Estimates, from a fitted model

Each compound, then its ML-estimated ΔH_f [eV/atom]
cubic CoMo3 (Pm-3n): 0.01
ZrGe: -0.92
NbAl2: -0.40
Mn2ZnN2: -0.39
Zn2GeF6: -2.44
TiAg3: -0.01
CoTlO3: -1.06
Sn2Hg: -0.02